Predictions of a model fitted to DFT for possibly hypothetical materials (not calculations):

ML-r²SCAN run on triclinic V3FeZn2O11 in P-1, #2, (001)-oriented surface finished: γ_surf = 0.55 J/m²